crystal	symmetry	theory	bulk modulus K [GPa]
Lu3In3MoCl3O10	P1	ML-r²SCAN	95
Sc2CuAs	Cmcm, #63	ML-r²SCAN	94
Sn4BiTe5Se	Pnma, #62	ML-r2SCAN+rVV10	32
Pr4GaCo7Te2O16	P21, #4	ML-r2SCAN+rVV10	121
CsScS2	I-42d	ML-r²SCAN	26
KGd3SiO7	P63, #173	ML-r²SCAN	119
BeIn2Co11B6	C2/m	ML-r²SCAN	215
Mg3NiN2O9	P321, #150	ML-r²SCAN	105
Na2ZrSe2	P-3m1, #164	ML-r2SCAN+rVV10	32
Sc2Ni2Al	Immm	ML-r²SCAN	116
SrSnAs	P4/nmm, #129	ML-r²SCAN	41
Ba2Hf6O13	C2/m, #12	ML-r2SCAN+U+rVV10	137